Machine-learning estimates, not calculations

{"compound": "wurtzite ZnO", "system": "F_O-Ge_Zn complex", "method": "ML-HSE06", "complex binding energy, F_O(+1) + Ge_Zn(+2) → F_O–Ge_Zn(+3) [eV]": -1.32}
{"compound": "zinc-blende InP", "space_group": "F-43m", "system": "Li_In-V_P pair", "method": "estimated HSE06", "remark": "shallow levels aren't counted", "+1/-1 level, VBM-referenced [eV]": 0.77}
{"compound": "hexagonal La2O3", "system": "empty O lattice site and the As_La substitutional defect on neighbouring sites", "method": "ML-predicted HSE06", "remark": "shallow levels aren't counted", "transition level above valence band (+4/+2) [eV]": 2.35}
{"compound": "monoclinic HfO2", "system": "N_i defect and the N interstitial on neighbouring sites", "method": "estimated HSE06", "binding energy of the complex formed via N_i(-3) + N_i(-3) → N_i–N_i(-6) [eV]": -1.05}
{"compound": "wurtzite AlN", "system": "Ta_Al-Li_i pair", "method": "ML-estimated HSE06", "fixed-charge binding energy for Ta_Al(0) + Li_i(+1) → Ta_Al–Li_i(+1) [eV]": 0.52}
{"compound": "monoclinic ZrO2", "space_group": "P21/c", "system": "interstitial Cr paired with a N interstitial", "method": "estimated HSE06", "binding energy for E_F pinned at the host's own trapped hole's level [eV]": -1.17}
{"compound": "monoclinic Ga2O3", "system": "Lu on Ga's site next to interstitial N", "method": "ML-predicted HSE06", "remark": "shallow levels aren't counted", "transition level above valence band (+1/0) [eV]": 2.25}
{"compound": "α-Al2O3", "system": "interstitial K adjacent to the N_O substitutional defect", "method": "ML-estimated HSE06", "remark": "shallow levels aren't counted", "(+2/+1) level measured from the valence band maximum [eV]": 1.05}
{"compound": "rutile SnO2", "system": "substitutional Ga on the Sn sublattice paired with W in place of one Sn atom", "method": "ML-predicted HSE06", "remark": "shallow levels aren't counted", "transition level above valence band (+1/0) [eV]": 2.7}
{"compound": "4H-SiC", "system": "first-neighbour pair formed by a single S atom replacing Si and substitutional Sb on the C site", "method": "ML-HSE06", "remark": "shallow levels aren't counted", "transition level above valence band (+3/+2) [eV]": 1.04}
{"compound": "InGaZnO4", "space_group": "P2/m", "system": "Mg on the Ga sublattice as a nearest neighbour of an extra N atom between lattice sites, an ordered alloy", "method": "estimated HSE06", "remark": "shallow levels aren't counted", "energy of the +2/+1 transition below the conduction band bottom [eV]": 2.44}
{"compound": "diamond cubic Si", "system": "substitutional Bi on the Si site directly beside the Pd-on-Si substitution", "method": "surrogate HSE06", "binding energy for all-neutral constituents [eV]": 0.82}
{"compound": "wurtzite GaN", "space_group": "P63mc", "system": "nearest-neighbour configuration of a single P atom replacing N and substitutional Se on the N site", "method": "ML-predicted HSE06", "equilibrium binding energy at mid-gap [eV]": -0.02}
{"compound": "zinc-blende ZnTe", "system": "Hf atom at an interstitial site with charge +4", "method": "estimated HSE06", "energy barrier for diffusion (excluding formation) [eV]": 1.81}
{"compound": "zinc-blende GaAs", "system": "F_As substitutional defect and Mo on the Ga sublattice side by side", "method": "surrogate HSE06", "binding energy (positive if they attract) (F_As(+2) + Mo_Ga(+1) → F_As–Mo_Ga(+3)) [eV]": 0.08}
{"compound": "β-Si3N4", "system": "Si-on-N substitution as a nearest neighbour of a single Se atom replacing N", "method": "estimated HSE06", "binding energy (positive if they attract) (Se_N(-1) + Si_N(-1) → Se_N–Si_N(-2)) [eV]": 0.22}